Surrogate-model predictions

monoclinic hafnium dioxide, Al_Hf-Li_Hf pair by ML-predicted hybrid DFT (HSE06) -> binding energy (positive if they attract) (Al_Hf(0) + Li_Hf(0) → Al_Hf–Li_Hf(0)) 1.38 eV
3C-silicon carbide, Mo_C-Sn_Si pair by ML-predicted hybrid DFT (HSE06) -> binding energy (positive if they attract) (Mo_C(+2) + Sn_Si(0) → Mo_C–Sn_Si(+2)) 0.04 eV